Properties predicted by machine learning for materials that may not exist:

At the ML-r²SCAN+rVV10 with HSE06 band edges level, interstitial arsenic in Sc3Al9Ga4As16 [P-1] (remark: further charges may be stable) shows a transition level above valence band (+1/0) of 0.53 eV.
At the ML-r²SCAN with HSE06 band edges level, lithium on the cadmium site in Mg6Cd3Se4S5 [P42/ncm] (remark: further charges may be stable) shows a transition level above valence band (+1/0) of 0.21 eV.
According to ML-r²SCAN with HSE06 band edges, interstitial Be in Be2OSe [I-42d] (remark: further charges may be stable) has a transition level above valence band (+1/0) of 3.30 eV.
According to ML-hybrid DFT (HSE06), interstitial O in CdCaO2 [Pna21] (remark: further charges may be stable) has a transition level above valence band (+1/0) of 0.62 eV.
According to ML-r²SCAN with HSE06 band edges, Cl on O's site in ZnSc2O4 [Fd-3m] (remark: further charges may be stable) has a transition level above valence band (+1/0) of 4.81 eV.
At the ML-r²SCAN+rVV10 with HSE06 band edges level, Sb on Sn's site in Ba2Sc4Sn3Se11 [Pnma] (remark: further charges may be stable) shows a transition level above valence band (+1/0) of 1.12 eV.
At the ML-DD-RSH-CAM level, S vacancy in BaZrS3 [Cmcm] (remark: further charges may be stable) shows a transition level above valence band (+1/0) of 1.55 eV.
At the ML-hybrid DFT (HSE06) level, In on Tl's site in TlInS2 [P-4m2] (remark: further charges may be stable) shows a transition level above valence band (+1/0) of 0.78 eV.
At the ML-hybrid DFT (HSE06) level, lithium on the calcium site in CaGa2Ta2O9 [Cmc21] (remark: further charges may be stable) shows a transition level above valence band (+1/0) of 0.57 eV.
At the ML-hybrid DFT (HSE06) level, iron on the lithium site in α-lithium orthoborate (remark: further charges may be stable) shows a transition level above valence band (+1/0) of 4.84 eV.
According to ML-hybrid DFT (HSE06), bromine on the selenium site in GeAsSe [Pnna] (remark: further charges may be stable) has a transition level above valence band (+1/0) of 1.59 eV.
At the ML-hybrid DFT (HSE06) level, a phosphorus-on-selenium antisite in PSeF [P21] (remark: further charges may be stable) shows a transition level above valence band (+1/0) of 0.43 eV.
At the ML-r²SCAN+rVV10 with HSE06 band edges level, phosphorus on the sulfur site in Zn5Se4S [I-4] (remark: further charges may be stable) shows a transition level above valence band (+1/0) of 0.16 eV.
At the ML-r²SCAN with HSE06 band edges level, Te on O's site in V2O3(SeO4)2 [C2/c] (remark: further charges may be stable) shows a transition level above valence band (+1/0) of 2.64 eV.
At the ML-r²SCAN with HSE06 band edges level, O on N's site in Ca4TiN4 [P-1] (remark: further charges may be stable) shows a transition level above valence band (+1/0) of 2.32 eV.
At the ML-hybrid DFT (HSE06) level, a sulfur monovacancy in Y2Hf2O5S2 [I4/mmm] (remark: further charges may be stable) shows a transition level above valence band (+1/0) of 2.64 eV.
At the ML-r²SCAN with HSE06 band edges level, vanadium on the tin site in TiSnO4 [Cm] (remark: further charges may be stable) shows a transition level above valence band (+1/0) of 2.07 eV.
According to ML-hybrid DFT (HSE06), lithium on the magnesium site in LaMg2NbN4 [Pmn21] (remark: further charges may be stable) has a transition level above valence band (+1/0) of 0.23 eV.
According to ML-r²SCAN with HSE06 band edges, sulfur on the phosphorus site in KNaPtP2 [P-3m1] (remark: further charges may be stable) has a transition level above valence band (+1/0) of 0.59 eV.
According to ML-hybrid DFT (HSE06), Si on B's site in B3SbO3 [C2/m] (remark: further charges may be stable) has a transition level above valence band (+1/0) of 0.78 eV.
According to ML-hybrid DFT (HSE06), a rhodium-on-cadmium antisite in CdRh2Se4 [Fd-3m] (remark: further charges may be stable) has a transition level above valence band (+1/0) of 0.38 eV.
According to ML-r²SCAN+rVV10 with HSE06 band edges, fluorine on the tellurium site in La2MgZnTe5 [Cmc21] (remark: further charges may be stable) has a transition level above valence band (+1/0) of 1.29 eV.
At the ML-r²SCAN+rVV10 with HSE06 band edges level, Co on Cu's site in CuGaTe2 [I-42d] (remark: further charges may be stable) shows a transition level above valence band (+1/0) of 0.47 eV.
According to ML-r²SCAN with HSE06 band edges, titanium on the indium site in YInMo2O8 [P-3m1] (remark: further charges may be stable) has a transition level above valence band (+1/0) of 2.84 eV.